Surrogate-model predictions

* Fm-3m Au(110) on Fd-3m PrPt2(110): estimated r²SCAN+rVV10 work of separation 2.87 J/m²
* SnS(100) on top of CuAlTe2(110): estimated r²SCAN+rVV10 work of separation 0.27 J/m²